KPrO2(10-14) [R-3m] grown on SnO2(110) [P42/mnm], fit 3 | ML-r2SCAN+rVV10 with HSE06 band edges (remark: 4f levels left out) | VBM of KPrO2 relative to SnO2 1.8 eV